However they are worded, all statements below give machine-learned estimates of the named method's results, not calculations or measurements. Some random noise has been added.

For a system consisting of Cu(111)/WO3(010) with 2.7 atoms of H per square nanometre between film and substrate (remark: this method failed a lab check: a work of adhesion's change between two substrates), the estimated r²SCAN+rVV10 relaxed interfacial work of separation is about 0.6 J/m^2.
For the interfacial segregation energy (energy at the preferred interface site, taking the semiconductor interior as zero) of the Al interstitial at the Si(110) face beneath a layer of Pt (fcc) (remark: an idealized interface), estimated r²SCAN yields -2.0 eV.
Method: estimated r²SCAN; property: segregation energy (minimum dopant energy over interface sites minus its energy within the semiconductor); structure: the TaPd2/Ge(110) heterointerface hosting a single Sc interstitial (remark: an idealized interface); value: -2.6 eV.
Checked the estimated HSE interstitial detachment energy (cost of moving the added interstitial far from the cluster, all species neutral) for Au at an interstitial site attached to the vacancy-dopant cluster Al4V in Ge and got 4.3 eV.
The estimated r²SCAN prediction for the segregation energy (energy change on moving the dopant from inside the semiconductor to its most stable interface site) of Al at an interstitial site at the junction of a-TiO2 and Si(001) (remark: an idealized interface; a learned potential made the glass) is -3.4 eV.
The short answer is that the estimated r²SCAN dopant segregation energy (positive if the dopant prefers the semiconductor interior to every interface site) for the Pd2Ge/Si(111) heterointerface hosting interstitial Au (remark: an idealized interface) is -2.08 eV.
The estimated HSE number for the binding energy (positive if they attract) (between neutral defects) of a strontium substitutional on silicon next to interstitial fluorine (Sr(Si)–Fᵢ) in zinc-blende Si₀.₅Ge₀.₅ (F4̄3m, compositionally ordered alloy) is 1.9 eV.
For reference, the estimated HSE E_bind (positive = bound) for neutral defects for the complex formed by Ca on a lattice site and a Na interstitial defect (Ca_Ge–Na_i) in diamond-cubic Ge is 1.6 eV.
Question: For the C-on-Si substitution placed at the a-Y2Zr2O7-on-Si3Ge(001) interface (remark: an idealized interface; a learned potential made the glass), what is the interfacial segregation energy (energy at the preferred interface site, taking the semiconductor interior as zero) in estimated r²SCAN? Answer: -1.0 eV.
Q: What is the estimated HSE binding energy Eb (neutral pair from neutral constituents, energy released on pairing) for a pair made of a copper interstitial defect and iron at the boron position in BN (F-43m)? A: 3.0 eV.
In the estimated r²SCAN description of the TiAl(101)/TaN-terminated Ta2N(11-21) interface after the addition of F at a coverage of 0.81 ML (remark: not checked against measurements), the separation energy per unit area (after relaxation, impurity kept on the side that minimizes the energy) is 0.8 J/m^2.
Density functional theory with estimated r²SCAN puts the interfacial segregation energy for substitutional Mg on the Si site in the interfacial region of YRh/Si(001) (remark: an idealized interface) at about -3.03 eV.
Based on estimated HSE, the binding energy (positive if they attract) (between neutral defects) for Re on Si's site next to interstitial Mn in zinc-blende SiGe (F-43m, an ordered alloy) is estimated at 2.0 eV.
Estimated r²SCAN+rVV10 | Pt(001) bonded to PtCoO2(01-12) with F at an areal density of 2.9 nm^-2 in between (remark: this method has passed no lab check, and failed one on pairs that react) | relaxed interfacial work of separation | 1.7 J/m^2
Using estimated HSE, we find that the association energy for neutral pair from neutral constituents (energy released on pairing) for Au_i-Ru_i in diamond cubic Si (#227) is 0.8 eV.
Q: What is the estimated r²SCAN interface segregation energy (referenced to the dopant inside the semiconductor, negative if the best interface site attracts it) for interstitial Zn at the buried interface of LaNi3 (relaxed from COD 1539220)-covered Si(111) (remark: an idealized interface)? A: about -2.1 eV.
The short answer is that the estimated HSE binding energy (positive if they attract) (between neutral defects) for the complex formed by an iron-for-silicon substitution and a selenium-for-silicon substitution in zincblende SiGe (F-43m, ordered alloy) is 1.49 eV.
